# A fitted model's guesses for materials that may not exist

| Formula | Space group | Functional | Valence-band spin splitting [meV] |
|---|---|---|---|
| RbSrYH₆ | P3, #143 | ML-r²SCAN + spin-orbit coupling | 0.34 |
| Ca₂NbN₃ | C2/c, #15 | ML-r²SCAN + spin-orbit coupling | 0.00 |
| NdBi(PO₄)₂ | I-4m2, #119 | ML-r²SCAN + spin-orbit coupling | 2.30 |
| MgScGaS₄ | Pnma, #62 | ML-r²SCAN + spin-orbit coupling | 0.00 |
| LaSrF5 | Immm | ML-r²SCAN + spin-orbit coupling | 0.00 |
| NaMg₂Si₃O₈(OH) | P-1, #2 | ML-r²SCAN + spin-orbit coupling | 0.00 |
| Rb4Na2Ag4Ge3S8 | P-1 | ML-r²SCAN + spin-orbit coupling | 0.00 |
| KNaYCl5 | C2/c | ML-r²SCAN + spin-orbit coupling | 0.00 |
| Tl₆TeS₂ | P31m, #157 | ML-r²SCAN + spin-orbit coupling | 32.93 |
| PbCd₂Br₆ | C2/m, #12 | ML-r²SCAN + spin-orbit coupling | 0.00 |
| C₂₅H₂₀Cl₄O₈S₄La | I-4, #82 | ML-r²SCAN + spin-orbit coupling | 0.04 |
| SrGeH₄ | Pnma, #62 | ML-r²SCAN + spin-orbit coupling | 0.00 |
| Ba₂LaInS₅ | Cmc2₁, #36 | ML-r²SCAN + spin-orbit coupling | 0.14 |
| KCaHF2 | Pnma | ML-r²SCAN + spin-orbit coupling | 0.00 |
| Sr3Si10Bi8Pb3O40 | P-62m | ML-r²SCAN + spin-orbit coupling | 0.02 |
| Na₂Si₅S₁₂ | Pmma, #51 | ML-r²SCAN + spin-orbit coupling | 0.00 |